We used a machine-learned model to estimate what the named method would give for every value below; these are not calculations or measurements. Some random noise has been added.

If you need the interface segregation energy (lowest-energy interface site minus semiconductor bulk site) for one Ga atom in place of a host Si atom at the interface of Si(110) with an overlayer of NbGe2 (remark: an idealized interface), ML-predicted r²SCAN gives -1.2 eV.
The bulk-to-interface segregation energy obtained with ML-predicted r²SCAN for the Bi-on-Si substitution in the interfacial region of amorphous Zr0.9Y0.1O1.95/Si(001) (remark: an idealized interface; a learned potential made the glass) is -0.7 eV.
Applied to the TiN(001)/Ni2B(101) (CuAl2 type) interface with Cl at a dose of 6.3e14 cm^-2 (remark: not checked against measurements), ML-predicted r²SCAN gives the work of separation (relaxed, with the impurity staying on whichever surface gives the lower energy) as 0.8 J/m^2.
Modelling Al(001) bonded to TaSi2(11-21) (C40 type) with 9.6 N atoms per square nanometre in between (remark: not checked against measurements) with ML-predicted r²SCAN, one finds that the relaxed separation work (lower of the values for leaving the impurity on the film or on the substrate) is about 1.6 J/m^2.
The ML-predicted HSE functional places the binding energy (neutral pair from neutral constituents, positive = bound) for Au_Mo–H_S in 2H-moly disulfide at 1.6 eV.
Our ML-predicted HSE estimate of the association energy (neutral defects, energy cost of separating the pair) for a defect pair of Cd substituting for Ge and P substituting for O (CdGe–PO) in α-quartz germania is 5.1 eV.
Q: What is the ML-predicted HSE binding energy E<sub>b</sub> for neutral pair from neutral constituents (isolated defects minus complex) for Bi replacing B adjacent to Mo at an interstitial site in cubic boron monoarsenide? A: about -0.7 eV.
Here the binding energy (positive if they attract) (between neutral defects) for interstitial Li adjacent to interstitial Ti in zinc-blende ZnS (F-43m) is given by ML-predicted HSE as 0.8 eV.
Modelling Cu(111) on ZrO2-terminated BaZrO3(001) (cubic perovskite type) with C at 2/3 monolayer coverage trapped beneath the film (remark: not checked against measurements) with ML-predicted r²SCAN, one finds that the relaxed separation work (lower of the values for leaving the impurity on the film or on the substrate) is about 0.09 J/m^2.
